* Ca₅Sb₄Pr₄ (space group C2/m): ML-r2SCAN+rVV10 bulk modulus 43 GPa
* (101)-oriented BeCd₃Te₄ surface (space group I4̄2m): ML-r2SCAN+rVV10 surface energy 0.5 J/m2
* β-AlGaO₃–β-AlGa₀.₅In₀.₅O₃ heterointerface grown on β-Al₁.₅In₀.₂₅Ga₀.₂₅O₃(010): an ML model of a dielectric-dependent hybrid + spin-orbit coupling (remark: this method failed a lab check) hole barrier from the first layer into the second 0.0 eV
* Zr₃Ta₄InTe₆Au₂ (space group P3̄1m): ML-r²SCAN energy of formation -0.5 eV/atom
* helvite (Mn₄Be₃Si₃O₁₂S): ML-HSE06 estimated band gap 4.9 eV
* OsY (space group Pm3̄m): ML-PBEsol + spin-orbit coupling phonon-limited resistivity at 300 K 11 μΩ cm
* Sc₄InC₂Bi (space group P6̄m2): ML-r²SCAN energy of formation -0.7 eV/atom
* (101)-oriented BiSbO₂S surface (space group P1̄): ML-r²SCAN surface energy 0.3 J/m2
* indium phosphide–In₀.₂₅Al₀.₇₅As₀.₆₈₇₅Sb₀.₃₁₂₅ heterointerface grown on InP(110): ML-HSE06 + spin-orbit coupling (remark: this method failed a lab check) hole barrier from the first layer into the second -0.5 eV
* TcNaO₃ (space group Pn3̄), V_O⁰, O-rich limit: ML-r²SCAN defect formation energy 3.7 eV
* amorphous tin-tellurium-selenium (10 at.% Sn, 33 at.% Te and 57 at.% Se): ML-r2SCAN with HSE06's shift (remark: a learned potential made the glass; this method failed a lab check) estimated Tauc gap 0.9 eV
* a-Ti-Ta-Bi-O (cation ratio Ti:Ta:Bi = 47:44:9): ML-r2SCAN+rVV10 (remark: a learned potential made the glass) Young's modulus 98 GPa
* amorphous antimony-tellurium-selenium-sulfur (25 at.% Sb, 27 at.% Te, 24 at.% Se and 24 at.% S): ML-r2SCAN+rVV10 (remark: a learned potential made the glass) formation energy -0.1 eV/atom
* Al₂CaSr₂O₆ (space group C2), V_Al⁰, Al-rich limit: ML-r²SCAN defect formation energy 11.4 eV
* TiYbAsO (space group Pmc2₁): ML-HSE06 estimated band gap 0.1 eV
* amorphous Al36As34B30 oxide: ML-r²SCAN (remark: a learned potential made the glass) static dielectric constant 6.1
* Al₂ZnTeSe₃ (space group P1), for T = 300 K: ML-r2SCAN+rVV10 isotopically pure lattice thermal conductivity 9 W/(m K)
* amorphous germanium-arsenic-sulfur (6 at.% Ge, 17 at.% As and 77 at.% S): ML-r²SCAN (remark: a learned potential made the glass) static dielectric constant 6.2
* Sn₆AlSc₆N₁₅ (space group P1̄): ML-r²SCAN energy of formation -0.9 eV/atom
* amorphous Al63Ti37 oxide: ML-r2SCAN+rVV10 (remark: a learned potential made the glass) density 3.5 g/cm³
* Y₄SbO₄I (space group C2/m): ML-r²SCAN electronic permittivity by r2SCAN 7.0
* Be₂TeO₅ (space group C2/c), vacancy-mediated Te self-diffusion, ion charge: 3, path: the easiest: ML-r2SCAN on a learned potential's paths migration barrier 2.5 eV
* (130)-oriented ScCuBaSe₃ surface (space group Cmcm), from the bulk band edges: ML-r²SCAN ionization energy 3.9 eV
* InAs0.3125P0.6875/In0.375Al0.625Sb on InP(001): ML-HSE06 + spin-orbit coupling (remark: this method failed a lab check) hole barrier from the first layer into the second -1.0 eV